Surrogate-model predictions

compound; method; remark; result
MgAg(100) [Pm-3m] deposited on Ag2SiO3(001) [P212121]; ML-r2SCAN+rVV10; this method failed a lab check: work of separation; separation work 2.63 J/m^2
HoS(100) [Fm-3m] deposited on IrO2(110) [P42/mnm]; ML-r2SCAN+rVV10; -; separation work 3.18 J/m^2
Cmcm YGe3(010) on P6422 TaSi2(10-10); ML-r2SCAN+rVV10; -; separation work 2.85 J/m^2
La(111) on YVO4(110) (zircon structure); ML-r2SCAN+rVV10; this method failed a lab check: a work of adhesion's change between two substrates; ideal work of separation (W_sep) 1.53 J/m^2
I4/mmm Pt2Si(101) on P63/mmc Ti3AlC2(0001); ML-r2SCAN+rVV10; -; separation work 4.39 J/m^2
NiAl(110) on Nb2O5(110) (B-type pentoxide structure); ML-r2SCAN+rVV10; this method failed a lab check: a work of adhesion's change between two substrates; ideal work of separation (W_sep) 0.95 J/m^2
C2/m Ga2O3(100) on Pmn21 AgCd2GaS4(110); ML-r2SCAN+rVV10; -; separation work 0.42 J/m^2
BaO2(001) [I4/mmm] deposited on ZnO(10-10) [P63mc]; ML-r2SCAN+rVV10; -; separation work 0.76 J/m^2
NdCd(110) [Pm-3m] deposited on Zn(0001) [P63/mmc]; ML-r2SCAN+rVV10; -; separation work 1.74 J/m^2
W(100) [Pm-3n] deposited on ScPt3(100) [Pm-3m]; ML-r2SCAN+rVV10; -; separation work 5.22 J/m^2
WN(10-10) [P-6m2] deposited on AcH2(110) [Fm-3m]; ML-r2SCAN+rVV10; -; separation work 1.85 J/m^2
InPS4(100) [I-4] deposited on Ga2O3(100) [C2/m]; ML-r2SCAN+rVV10; -; separation work 0.25 J/m^2
Zn(0001) [P63/mmc] deposited on CdTe(110) [F-43m]; ML-r2SCAN+rVV10; this method failed a lab check: work of separation; separation work 0.44 J/m^2
P-3m1 Ni2In3(01-11) on Fm-3m YH2(111); ML-r2SCAN+rVV10; -; separation work 1.51 J/m^2
CaAg(010) [Cmcm] deposited on PbClF(001) [P4/nmm]; ML-r2SCAN+rVV10; this method failed a lab check: work of separation; separation work 1 J/m^2
Cu(111) [Fm-3m] deposited on Ni2Ge(101) [Pnma]; ML-r2SCAN+rVV10; -; separation work 3.05 J/m^2
Y2BiO2(101) [I4/mmm] deposited on CdP2(100) [Pna21]; ML-r2SCAN+rVV10; this method failed a lab check: work of separation; separation work 0.84 J/m^2
KF(100) [Fm-3m] deposited on Cu3TaS4(100) [P-43m]; ML-r2SCAN+rVV10; -; separation work 0.61 J/m^2
ZnS(110) [F-43m] deposited on CuAlSe2(110) [I-42d]; ML-r2SCAN+rVV10; -; separation work 1.25 J/m^2
P63/mmc AlTi4N3(0001) on Cmc21 Sr2Nb2O7(010); ML-r2SCAN+rVV10; this method failed a lab check: work of separation; separation work 2.72 J/m^2
Tc(0001) [P63/mmc] deposited on Cu6Sn5(100) [C2/c]; ML-r2SCAN+rVV10; -; separation work 3.12 J/m^2
CoSn2(110) [I4/mcm] deposited on PrMg(100) [Pm-3m]; ML-r2SCAN+rVV10; -; separation work 2.78 J/m^2
Hf(0001) [P63/mmc] deposited on HfW2(110) [Fd-3m]; ML-r2SCAN+rVV10; -; separation work 4.71 J/m^2
P-3m1 PtSe2(0001) on P21/m TaS3(10-1); ML-r2SCAN+rVV10; -; separation work 0.25 J/m^2